Neural-network predictions for known or invented materials (not first-principles results):

When a film of Ag₃Sn(100) on CuInSe₂(101) is calculated with ML-r²SCAN+rVV10 (remark: this method failed a lab check), the work of separation is 0.8 J m⁻².
We ran ML-HSE06 hybrid DFT on C₁₄H₁₄N₄O₄Zn (Cc, No. 9) and found that its estimated band gap is 4.4 eV.
When amorphous Ge₀.₃₉As₀.₃₁S₀.₃ is calculated with ML-r2SCAN meta-GGA (remark: a learned potential made the glass), the static dielectric constant is 18.
When Au with Al in solid solution (900 K) is calculated with ML-r2SCAN meta-GGA, the free energy of grain boundary segregation is -0.3 eV.
We ran ML-HSE06 hybrid DFT on the (102) face of ordered Mg₀.₂₅Zn₀.₇₅Te (I4̄2m, No. 121) (from the bulk band edges) and found that its valence band maximum below the vacuum level is 5.8 eV.
We ran ML-r2SCAN meta-GGA on NaLiMg₂P₂ (P4/nmm, No. 129) (temperature: 300) and found that its direction-averaged phonon thermal conductivity of the isotopically pure crystal at 300 K from the Boltzmann transport equation with r2SCAN is 3.0 W m⁻¹ K⁻¹.
We ran ML-r2SCAN meta-GGA on CsMn₃S₆F₁₀ (P1̄, No. 2) and found that its shear modulus G is 11 GPa.
When Ba₃Ti₂AlGa₄Ni₃Pb₅ (P4/mmm, No. 123) is calculated with ML-r2SCAN meta-GGA, the shear modulus G is 29 GPa.